Estimates for ideal, clean interfaces

ML-predicted r2SCAN+rVV10 gives NbSe2(0001) on top of Ni3Sn4(20-1) an ideal work of separation (W_sep) of 1 J/m².
ML-predicted r2SCAN+rVV10 predicts that PtAl(110) on top of Ni3S2(01-12) has an ideal work of separation (W_sep) of 2.72 J/m².
ML-predicted r2SCAN+rVV10 gives MnGa(001) on top of Pt(100) an ideal work of separation (W_sep) of 6.24 J/m².
ML-predicted r2SCAN+rVV10 gives Al(111) on top of CaMg2As2(0001) (remark: this method failed a lab check: work of separation) an ideal work of separation (W_sep) of 0.81 J/m².
ML-predicted r2SCAN+rVV10 predicts that LiGa(110) on top of CoSi(100) has an ideal work of separation (W_sep) of 2.07 J/m².
ML-predicted r2SCAN+rVV10 gives KInTe2(110) on top of CuBS2(110) an ideal work of separation (W_sep) of 0.35 J/m².
ML-predicted r2SCAN+rVV10 gives PbTi3O7(101) on top of RbLaO2(0001) an ideal work of separation (W_sep) of 0.35 J/m².
ML-predicted r2SCAN+rVV10 predicts that ZnGeAs2(110) on top of Co3O4(110) has an ideal work of separation (W_sep) of 1.72 J/m².
ML-predicted r2SCAN+rVV10 gives P6422 TaSi2(10-10) on Fm-3m Ir(110) an ideal work of separation (W_sep) of 5.73 J/m².
ML-predicted r2SCAN+rVV10 predicts that K(111) on top of HfS2(0001) (remark: this method failed a lab check: work of separation) has an ideal work of separation (W_sep) of 0.98 J/m².
ML-predicted r2SCAN+rVV10 predicts that NiSi(001) on top of ScS(100) has an ideal work of separation (W_sep) of 1.57 J/m².
ML-predicted r2SCAN+rVV10 predicts that RbHoSe2(10-14) on top of TaRuSb(110) has an ideal work of separation (W_sep) of 1.07 J/m².
ML-predicted r2SCAN+rVV10 predicts that Fm-3m DyH2(111) on Pm-3m HfIr3(111) has an ideal work of separation (W_sep) of 3.02 J/m².
ML-predicted r2SCAN+rVV10 predicts that CuAu(110) on top of Nb3Te(100) has an ideal work of separation (W_sep) of 3 J/m².
ML-predicted r2SCAN+rVV10 predicts that tetragonal MoO2(101) on top of MgNb2O6(100) (remark: this method failed a lab check: work of separation) has an ideal work of separation (W_sep) of 1.5 J/m².
ML-predicted r2SCAN+rVV10 predicts that ZrB12(110) on top of RhF3(01-12) (remark: this method failed a lab check: work of separation) has an ideal work of separation (W_sep) of 2.18 J/m².